Properties predicted by machine learning for possibly hypothetical materials (not calculations)

At the ML-r2SCAN+rVV10 level, a film of SrCaSn(001) on InGaO3(11-20) (remark: this method failed a lab check) shows an ideal work of separation (W_sep) of 2.1 J/m^2. At the ML-r2SCAN meta-GGA level, Sr6Al4Ni2Sn9 in P-31m shows a predicted band gap of 0.0 eV. According to ML-r2SCAN+rVV10 with HSE06 band edges, Fm-3m PbS(111) on I4/mcm TlInSe2(100) has a valence band lineup (PbS measured from TlInSe2) of 1.4 eV. According to ML-r2SCAN meta-GGA, Zn9Mg4Ir in P6_3/mmc, #194 has a predicted band gap of 0.0 eV. According to ML-HSE06 + SOC, the Hg0.3125Zn0.1875Mg0.5S0.4375Se0.3125Te0.25–Al0.8125In0.1875Sb heterointerface grown on InP(110) (remark: this method failed a lab check) has a valence band lineup (Hg0.3125Zn0.1875Mg0.5S0.4375Se0.3125Te0.25 measured from In0.1875Al0.8125Sb) of -1.5 eV. At the ML-r2SCAN meta-GGA level, the (0 0 1) surface plane of LaAsO4 (lanthanum arsenate) in C2/m, #12 (from the bulk band edges) shows an ionisation energy of 7.3 eV. According to ML-HSE06 hybrid DFT, NdTa2Nb2Ag4Te12 in P-1, #2 (remark: 4f levels left out) has a predicted band gap of 0.1 eV. At the ML model of a dielectric-dependent hybrid + SOC level, the β-Al1.25In0.5Ga0.25O3–β-In0.5Al0.5GaO3 heterointerface grown on β-Ga2O3(−201) (remark: this method failed a lab check) shows a valence band lineup (β-Al1.25In0.5Ga0.25O3 measured from β-Al0.5In0.5GaO3) of -0.3 eV.